Source of all values: a machine-learned model estimating the named method's output, not calculations or measurements. Some random noise has been added.

When Ir(111) bonded to rutile-type OsO2(110) with 2/3 ML of P in between (remark: this method has passed no lab check, and failed one on pairs that react) is treated with ML-r2SCAN+rVV10, the relaxed work of adhesion is 1.8 J/m².
If you need the binding energy (energy released when two neutral defects form a neutral pair) for monolayer WSe2 containing the Cd_W substitutional defect and substitutional Li on the W site as nearest neighbours, ML-HSE06 gives about 1.09 eV.
With exchange and correlation described by ML-HSE06, the stepwise interstitial binding energy for an interstitial Ni atom added to a monovacancy with three In substituted in its first shell in silicon (remark: all defects neutral) is 1.2 eV.
Result for substitutional O on the Se site paired with one S atom in place of a host Se atom at nearest-neighbour distance in bulk 2H-WSe2, ML-HSE06 level, defect binding energy (pair and separate parts all uncharged, positive means bound): 0.43 eV.
Within the ML-HSE06 approximation, the total binding energy (fully separated minus clustered, neutral charge states throughout) for a vacant site bordered by two As and one Mg in substitutional positions in silicon takes the value about 5.59 eV.
Based on ML-HSE06, the pair stabilization energy (energy saved by combining two neutral defects into a neutral complex) for a complex of Al occupying one Si site and a single In atom replacing Ge at nearest-neighbour separation in SiGe, ordered as zinc blende (the real alloy is random) is estimated at about 0.04 eV.
If you need the relaxed separation work for Ag(111) bonded to Ca-ended orthorhombic perovskite-type CaSnO3(010) with an amount of N equivalent to 0.38 ML in between (remark: this method failed a lab check: a work of adhesion's change between two substrates), ML-r2SCAN+rVV10 gives about 0.5 J/m².
Here the segregation energy per dopant atom for Fe at an interstitial site located at the SiGe3(001)/amorphous Hf0.7Ga0.3O1.85 boundary (remark: an idealized interface; a learned potential made the glass) is given by ML-r2SCAN as 0.1 eV.
We report the ML-HSE06 binding energy for an interstitial Cu atom as a nearest neighbour of the Pt interstitial in θ-Al2O3 (remark: all defects neutral) as 1.4 eV.
